Machine-learning estimates, not calculations

ML-estimated r2SCAN+rVV10 predicts that P63/mcm Nb5N6(0001) on R-3m HgIn(11-20) has an ideal work of separation (W_sep) of 1.88 J m⁻². ML-estimated r2SCAN+rVV10 gives monoclinic NbTe2 (10-1) with a tetragonal Nb5Te4 (110) overlayer an ideal work of separation (W_sep) of 0.48 J m⁻². ML-estimated r2SCAN+rVV10 gives hexagonal YSi2 (10-10) with a TaN (11-20) (P-62m) overlayer an ideal work of separation (W_sep) of 1.88 J m⁻². ML-estimated r2SCAN+rVV10 gives hexagonal TaS2 (0001) with a bcc Cs (111) overlayer an ideal work of separation (W_sep) of 1.35 J m⁻². ML-estimated r2SCAN+rVV10 predicts that tetragonal FePt (101) with a B2 ThTe (111) overlayer has an ideal work of separation (W_sep) of 3.08 J m⁻². ML-estimated r2SCAN+rVV10 gives cubic GaN (110) with a monoclinic ZrSe3 (001) overlayer an ideal work of separation (W_sep) of 0.4 J m⁻². ML-estimated r2SCAN+rVV10 predicts that orthorhombic Ni2Si (101) with a tetragonal Nb3B2 (100) overlayer has an ideal work of separation (W_sep) of 4.58 J m⁻². ML-estimated r2SCAN+rVV10 predicts that TiN (001) on Sc-terminated ScB2 (0001) (remark: this method has passed no lab check, and failed one on pairs that react) has a separation work of 2.04 J m⁻².